Approximate values from a learned model for materials that may not exist

O6 Ti1 Zr2 (#8)
functional: ML-r²SCAN
electronic permittivity: 5.03

Np1 S1 Se2 (#151)
functional: ML-HSE06
electronic permittivity: 9.3